Machine-learning estimates, not calculations

surrogate r2SCAN+rVV10 predicts that Ti2N (110) [P4_2/mnm] grown on Ba2ZrO4 (110) [I4/mmm] (remark: this method failed a lab check: work of separation) has a work of interfacial separation of 1.9 J/m2. surrogate r2SCAN+rVV10 predicts that Ti8C5 (01-15) [R-3m] grown on Ti2O (10-10) [P-3m1] has a work of interfacial separation of 4 J/m2. surrogate r2SCAN+rVV10 gives P213 OsSi(100) on R-3m AgScO2(01-12) a work of interfacial separation of 2 J/m2. surrogate r2SCAN+rVV10 predicts that Pm-3m AuZn(111) on P-3m1 Sb2Te(0001) has a work of interfacial separation of 1 J/m2. surrogate r2SCAN+rVV10 predicts that Ti3Ge (110) [I-4] grown on Na3As (0001) [P6_3/mmc] (remark: this method failed a lab check: work of separation) has a work of interfacial separation of 0.9 J/m2. surrogate r2SCAN+rVV10 predicts that Pd4Se (001) [P-42_1c] grown on HfSi (210) [Pnma] has a work of interfacial separation of 4.1 J/m2. surrogate r2SCAN+rVV10 gives the Re (0001)–rock salt-type NaCl (001) interface (remark: this method failed a lab check: a work of adhesion's change between two substrates) a work of separation (WoS) of 0.4 J/m2. surrogate r2SCAN+rVV10 predicts that Ba2ZnN2 (110) [I4/mmm] grown on SrZn2P2 (0001) [P-3m1] has a work of interfacial separation of 1.3 J/m2.